Estimated by a model fitted to DFT

formula; space group; system; method; remark; result
α-Al2O3; R-3c; Ba on Al's site next to interstitial Ni; ML-HSE; shallow levels aren't counted; (2+/1+) level's depth below the conduction band minimum 6.64 eV
diamond cubic elemental silicon; -; Ni_i-Ta_Si; ML-predicted HSE; shallow levels aren't counted; (1+/0) level's depth below the conduction band minimum 0.15 eV
monoclinic HfO2; P21/c; Nb on Hf's site next to interstitial K; ML-predicted HSE; shallow levels aren't counted; (1+/0) level's depth below the conduction band minimum 1.51 eV
rhombohedral perovskite lanthanum aluminium oxide; -; Cu_i-P_La; ML-HSE; shallow levels aren't counted; (5+/4+) level's depth below the conduction band minimum 4.95 eV